{"compound": "GaGeTe3", "space_group": "Cmc21", "method": "ML-r2SCAN+rVV10", "plasma frequency ωp [eV]": 2.39}